Properties predicted by machine learning for real and hypothetical materials.

When SrMnPdGe2 [I-4m2] is calculated with ML-r2SCAN, the modulus of rigidity is 46.8 GPa.